| Formula | Symmetry | Case | Functional | Remark | Acceptor ionization energy (0/−) [eV] |
|---|---|---|---|---|---|
| tetragonal ordered Mg0.5Hg0.25Zn0.25S | I-42m | La atom occupying a Hg lattice site (La_{Hg}) | ML-DD-RSH-CAM | further charges may be stable | 3.53 |
| monoclinic Ge2P2Se6 | P21/c | Bi atom occupying a Se lattice site (Bi_{Se}) | ML-r2SCAN+rVV10 with HSE06 band edges | further charges may be stable | 0.81 |
| monoclinic Ge(SeO3)2 | P21/c | N atom occupying an O lattice site (N_{O}) | ML-HSE | further charges may be stable | 2.53 |
| body-centered tetragonal BN | - | B self-interstitial (B_{i}) | ML-r2SCAN with HSE06 band edges | further charges may be stable | 4.23 |
| monoclinic BaHf(PO4)2 | C2/m | Ta atom occupying a Hf lattice site (Ta_{Hf}) | ML-DD-RSH-CAM | further charges may be stable | 7.24 |
| Cu2SrGeTe3S | Cm | Cu vacancy | ML-r2SCAN+rVV10 with HSE06 band edges | further charges may be stable | 0.02 |
| tetragonal Cu3WSO9 | I-4 | N atom occupying an O lattice site (N_{O}) | ML-r2SCAN with HSE06 band edges | further charges may be stable | 1.86 |
| Cu2B2SeS3 | C2 | F on Se's site | ML-HSE | further charges may be stable | 1.90 |
| ZnAl4P4S | R3m | C on P's site | ML-HSE | further charges may be stable | 0.08 |
| monoclinic Na2Y2V3In3O16 | Cc | missing O atom (Va_{O}) | ML-DD-RSH-CAM | further charges may be stable | 5.35 |
| SnGe2S4N2 | P21 | Ge vacancy | ML-HSE | further charges may be stable | 1.44 |
| orthorhombic Sc2SeS2 | Immm | Mn atom occupying a Sc lattice site (Mn_{Sc}) | ML-r2SCAN with HSE06 band edges | further charges may be stable | 0.73 |